Rough figures, taken from calculations and perturbed at random

## bixbyite Y2O3, vacancy on the oxygen site beside hafnium replacing an yttrium atom
approximate HSE06 results
stabilization energy of the pair in Hf_Y(+1) + v_O(+1) → Hf_Y–v_O(+2): -0.16 eV

## monoclinic HfO2 [P21/c], interstitial F atom directly beside a single In atom replacing Hf
approximate HSE06 results
remark: In_Hf–F_i(0) can rearrange into a lower defect; the host may rearrange around In_Hf–F_i(0); In_Hf–F_i can rearrange into a lower defect; the host may rearrange around F_i(0); F_i can rearrange into a lower defect
binding energy (positive if they attract) (between neutral defects): 2.16 eV

## zinc-blende ZnTe, mobile interstitial Cr with charge 0, unpaired electrons: 4
approximate r2SCAN results
remark: The search reached its limit of time before it had tried every likely hop, so a lower path is likelier than usual; In r2SCAN, at the highest saddle, a mostly filled level lies 0.15 eV above the host's conduction edge, so with that method's gap the defect may not hold this charge there; The lowest form's or the saddle's largest moves, in the smaller cell and then in HSE06, add up to over 0.8 Å, so HSE06's value is less sure
diffusion barrier (in all three dimensions): 0.04 eV

## SiGe, ordered as zinc blende (the real alloy is random), As at a Si site next to a vacant Si site
approximate HSE06 results
remark: As_Si–v_Si(0) can rearrange into a lower defect; As_Si–v_Si(-1) can rearrange into a lower defect
position of the 0/-1 level above the VBM: 0.63 eV

## quartz (SiO2) [P3221], S_O substitution beside P replacing a Si atom
approximate HSE06 results
binding energy of the neutral pair: 1.44 eV

## w-AlN, complex of Li in place of one Al atom and a H atom at an interstitial site
approximate HSE06 results
ε(+1/0) referenced to the valence band edge: 1.21 eV

## cubic diamond (C), B_C-Be_C complex
approximate HSE06 results
energy lowering upon pairing, B_C(-1) + Be_C(0) → B_C–Be_C(-1): 1.69 eV

## theta-Al2O3, N on the O site next to a H atom at an interstitial site
approximate HSE06 results
(+2/0) level measured from the valence band maximum: 0.67 eV

## wurtzite ZnO, Na_Zn-Li_i complex
approximate HSE06 results
remark: a level of Na_Zn may be missing
complex binding energy with E_F at the conduction band's bottom: 0.93 eV

## wurtzite GaN, complex of substitutional Fe on the Ga site and the F_i defect at nearest-neighbour separation
approximate HSE06 results
remark: Fe_Ga–F_i(+1) can rearrange into a lower defect; Fe_Ga–F_i can rearrange into a lower defect
E(+1/0) − E_VBM: -0.81 eV

## bulk 2H-WS2, P on interstitial sites carrying total charge -1
approximate HSE06 results
kinetic barrier to long-range diffusion (within the (0 0 1) plane): 2.37 eV

## CuAu-I ordered InGaAs2 [P-4m2], complex of Be at a Ga site and an In vacancy, an ordered alloy
approximate HSE06 results
remark: Be_Ga–v_In(0) can rearrange into a lower defect; the host may rearrange around Be_Ga–v_In(0); Be_Ga–v_In can rearrange into a lower defect
ε(0/-2) above the valence band maximum: 1.05 eV

## monoclinic ZrO2 [P21/c], Si_Zr-H_i pair
approximate HSE06 results
remark: some electrons of Si_Zr(-2) may be the host's own
equilibrium binding energy at the conduction band's bottom: 1.22 eV

## sinoite (Si2N2O), C_N-N_O complex
approximate HSE06 results
energy released by the reaction C_N(0) + N_O(+1) → C_N–N_O(+1): 1.16 eV

## crystalline InGaZnO4, with Ga and Zn ordered in rows, nearest-neighbor pair of N at an O site and substitutional Al on the Ga sublattice
approximate HSE06 results
complex binding energy with E_F at mid-gap: 0.01 eV

## bulk hexagonal BN, As_N-V_N pair in charge state +1
approximate r2SCAN results
migration energy (within the (0 0 1) plane): 5.18 eV

## diamond cubic Si [Fd-3m], substitutional Sb on the Si site adjacent to one Te atom in place of a host Si atom
approximate HSE06 results
transition level for +2/+1 relative to the VBM: -0.02 eV

## β-Si3N4 [P63/m], B_Si-C_Si pair
approximate HSE06 results
ε(+1/0) − E_V: 0.4 eV

## zinc-blende GaSb, Ga-site Fe with an adjacent Ga vacancy, q = -3, unpaired electrons: 5
approximate r2SCAN results
rate-limiting migration barrier (in all three dimensions): 1.81 eV

## 2H-WSe2, N on Se's site next to a vacancy of W
approximate HSE06 results
remark: N_Se–v_W(0) is lower with its parts further apart
transition level above valence band (0/-1): 0.43 eV

## 4H-SiC [P63mc], Cl atom occupying a C site beside Al in place of one Si atom
approximate HSE06 results
binding energy evaluated at the valence band's top: 1.95 eV

## zinc-blende InP, Cd substituting for In paired with a Mg atom occupying an In site
approximate HSE06 results
remark: the host may rearrange around Cd_In–Mg_In(0)
stabilization energy of the pair in Cd_In(-1) + Mg_In(-1) + 2 h⁺ → Cd_In–Mg_In(0): 0.32 eV

## YF3, interstitially diffusing Na in the +1 charge state, orthorhombic
approximate r2SCAN results
migration barrier (along [0 1 0]): 1.27 eV

## zinc-blende GaP [F-43m], Si in place of one Ga atom paired with a Te_P substitution
approximate HSE06 results
binding energy with pair and constituents neutral: 1.03 eV

## hexagonal La2O3, extra H atom between lattice sites adjacent to a single Ge atom replacing La
approximate HSE06 results
remark: the host may rearrange around Ge_La–H_i(0); the host may rearrange around Ge_La–H_i(-2)
0/-2 level below the conduction band minimum: 1.54 eV

## bixbyite In2O3 [Ia-3], 1NN complex of an extra H atom between lattice sites with a single In vacancy
approximate HSE06 results
remark: the host may rearrange around v_In–H_i(+1)
energy gain upon v_In(0) + H_i(+1) → v_In–H_i(+1): 1.44 eV

## Ge-I, In at a site normally held by Ge in the first coordination shell of a single Sb atom replacing Ge
approximate HSE06 results
binding energy for E_F pinned at the valence band's top: 0.31 eV

## garnet Y3Al5O12, Br atom at an interstitial site [-1]
approximate r2SCAN results
remark: In r2SCAN a form with the displaced host atom further from the guest, or the host further rearranged, lies up to 0.9 eV below the lowest compact form
activation energy for migration (in all three dimensions): 1.42 eV

## Pt, Mn_Pt with a neighbouring V_Pt, fcc
approximate r2SCAN results
remark: In r2SCAN the guest polarises the host, so that the supercell has 16 Bohr magnetons at the lowest form, and 8 at the saddle
migration barrier (in all three dimensions): 1.47 eV

## rutile SnO2, vacancy-assisted W on Sn sites (with V_Sn) with charge -2
approximate r2SCAN results
hopping barrier for long-range diffusion (along [0 0 1]): 3.75 eV

## LiTaO3 [R3c], migration of interstitial Cl, rhombohedral, charge -1
approximate r2SCAN results
remark: In r2SCAN another form that isn't compact lies up to 0.3 eV below the one that the barrier counts from
long-range migration barrier (in all three dimensions): 1.05 eV

## hafnon (HfSiO4), N-on-O substitution with a single Ti atom replacing Hf as its nearest neighbour
approximate HSE06 results
(+2/+1) level measured from the valence band maximum: 1.32 eV